Surrogate-model predictions for materials that may not exist.

Calculations on P-site Ge in ordered InAs0.75P0.25 (P-43m) (at the defect's most favorable μ limit) with ML-r2SCAN+rVV10 with HSE06 band edges (remark: further charges may be stable) yield a formation energy with Fermi level in mid gap of 0.71 eV. With ML-r2SCAN, we obtain for the (110) surface of Ra2YNbO6 (Fm-3m) an ionization energy of 5.37 eV. Calculations on LaGa2(0001)/cubic La2O3(110) with ML-r2SCAN+rVV10 with HSE06 band edges (remark: this method failed a lab check) yield an electron barrier of 0.91 eV. With ML-r2SCAN+rVV10 with HSE06 band edges, we obtain for a MgO2H2(0001)/BeS(111)A stack, coincidence cell 2 a valence offset (film less substrate) of -2.36 eV. With ML-r2SCAN, we obtain for Ir3RuPtO9 (Cmmm) a plasma energy in r2SCAN of 2.43 eV. Calculations on In0.25Ga0.75As0.25Sb0.75/MgTe0.125Se0.875 on InP(110) with ML-HSE06 with spin–orbit coupling (remark: this method failed a lab check) yield an electron barrier from the first layer into the second of 0.44 eV. Calculations on non-crystalline (Lu2O3)0.504(ZrO2)0.4(Bi2O3)0.096 with ML-r2SCAN+rVV10 (remark: a learned potential made the glass) yield a density of 8.30 g/cm³. Calculations on a BaCl2(100)/CaO(100) stack with ML-r2SCAN+rVV10 with HSE06 band edges yield a valence offset (film less substrate) of -3.04 eV. Calculations on Zn2Si2AsP3 (C2) (temperature: 300) with ML-r2SCAN yield a mean lattice thermal conductivity with one isotope of each element at 300 K by the Boltzmann equation in r2SCAN of 24.7 W/(m K). Calculations on YTi2Zn9 (R-3m) with ML-r2SCAN yield a shear modulus of 64 GPa. With ML-r2SCAN with HSE06's shift, we obtain for non-crystalline Ga24Ge12Te64 (remark: a learned potential made the glass; this method failed a lab check) an estimated Tauc gap of 0.72 eV. With ML-r2SCAN, we obtain for the (001) face of Ba3Pd4Sb4 (Immm) a surface energy of 0.69 J/m2. Calculations on the (001) surface of Co9GeSi2 (Pmmn) with ML-RPBE yield an adsorption energy of H by RPBE of -0.46 eV. Calculations on non-crystalline Si28B42H30 (at.%, 1.886 g/cc) with ML-r2SCAN+rVV10 (remark: a learned potential made the glass) yield a Young's modulus of 88 GPa. With ML-HSE06, we obtain for the Ba vacancy in Ba2CuMoO6 (C2/m) (remark: further charges may be stable) a transition level above valence band (+1/0) of 0.76 eV. Calculations on O on S's site in Ga2TeS4 (I4/m) with ML-r2SCAN+rVV10 with HSE06 band edges (remark: further charges may be stable) yield a transition level above valence band (+1/0) of 0.13 eV. Calculations on the (51-2) face of Y4Rh2IrGa (Cm) with ML-r2SCAN yield a surface energy of 1.19 J/m2. With ML-r2SCAN, we obtain for the (100) surface of CoO (Fm-3m) an ionization energy of 4.11 eV. With an ML model of a dielectric-dependent hybrid with spin–orbit coupling, we obtain for LaGaO3/KNb0.5Ta0.5O3 on LaScO3(001) (remark: this method failed a lab check) a hole barrier from the first layer into the second of -0.11 eV. Calculations on the (0001) surface of Sc2RhZn16 (R3m) with ML-r2SCAN yield a surface energy of 1.22 J/m2. With ML-r2SCAN+U+rVV10, we obtain for P2AuI2F7 (Pnna) a mean electron mass of 1.52 m_e. With ML-r2SCAN+rVV10 with HSE06 band edges, we obtain for a MgTi2O5(110)/RbTbSe2(10-11) stack (remark: 4f levels left out) a valence offset (film less substrate) of -2.60 eV. Calculations on Pd3CuZn2 (P4/mmm) with ML-r2SCAN, quasi-harmonic to first order yield a mean linear thermal expansion at 300 K by r2SCAN of 13.9 10⁻⁶/K. With ML-r2SCAN, we obtain for ScZrReNi (F-43m) a plasma frequency of 3.26 eV. With ML-r2SCAN, we obtain for the Al–Si antisite pair in Al3Si2As3 (Pmn21) (charge: 0) an energy to exchange two nearby atoms of 0.59 eV. Calculations on SrTiN2 (R-3m) with ML-DD-RSH-CAM yield an estimated band gap of 0.91 eV. Calculations on Pt3Ge5 (P63/mmc) with ML-PBEsol with spin–orbit coupling yield a phonon-limited resistivity at 300 K of 38.5 μΩ cm. Calculations on Ba4Mn2As2Se3 (I4/mmm) with ML-r2SCAN+rVV10 yield a shear modulus of 25.8 GPa. Calculations on Rb5AuI4 (I4/mmm) with ML-HSE06 yield an estimated band gap of 3.60 eV. With ML-r2SCAN+rVV10, we obtain for Ti2V2Co (I4/mmm) a plasma frequency of 3.85 eV. With ML-r2SCAN, we obtain for Sr9Ca3Al14Ni3Pd7 (P63mc) a bulk modulus of 57 GPa. With ML-r2SCAN, we obtain for the Pb–B antisite pair in PbAlO(BO3) (Pbcn) (charge: 0) an energy to exchange two nearby atoms of 4.14 eV.